Estimates for ideal, clean interfaces

- LaSF(101)/AlInAs₂(100) [zincblende (110)] junction: ML-predicted r2SCAN+rVV10 interfacial work of separation 0.99 J m⁻²
- Cr₃C₂(100)/Ca₃WO₆(001) junction: ML-predicted r2SCAN+rVV10 (remark: this method failed a lab check: work of separation) interfacial work of separation 2.06 J m⁻²
- FePt(001)/La₄Ti₃O₁₂(011̄2) junction: ML-predicted r2SCAN+rVV10 (remark: this method failed a lab check: work of separation) interfacial work of separation 1.38 J m⁻²
- Rh(001)–BeAl₂O₄(100) (olivine structure) interface: ML-predicted r2SCAN+rVV10 (remark: this method failed a lab check: a work of adhesion's change between two substrates) interfacial work of separation 1.98 J m⁻²
- CuPd(110)–AlF₃(112̄0) (rhombohedral trifluoride structure) interface: ML-predicted r2SCAN+rVV10 (remark: this method failed a lab check: a work of adhesion's change between two substrates) interfacial work of separation 0.33 J m⁻²
- YB₆(110)/Nb₅Se₄(110) junction: ML-predicted r2SCAN+rVV10 interfacial work of separation 1.33 J m⁻²
- Ni₃Ge(100)/SrMg(100) junction: ML-predicted r2SCAN+rVV10 interfacial work of separation 2.97 J m⁻²
- AuZn(110)/NdMg₂(100) junction: ML-predicted r2SCAN+rVV10 interfacial work of separation 2.36 J m⁻²
- Ce(001)–YVO₄(100) (zircon structure) interface: ML-predicted r2SCAN+rVV10 (remark: this method failed a lab check: a work of adhesion's change between two substrates) interfacial work of separation 1.78 J m⁻²
- CaZnF₄(001)/cubic HfO₂(110) junction: ML-predicted r2SCAN+rVV10 interfacial work of separation 1.6 J m⁻²
- NdSe₂(100)/KrF₂(112) junction: ML-predicted r2SCAN+rVV10 interfacial work of separation 1.6 J m⁻²
- Pa-3 CuS2(100) on Fm-3m Co2FeSi(100): ML-predicted r2SCAN+rVV10 interfacial work of separation 2.5 J m⁻²